# A fitted model's guesses for materials that may not exist (not first-principles results)

monoclinic InBeAgSe3 (Cm, #8) by ML-GW (G0W0@r²SCAN) → estimated band-gap energy 1.61 eV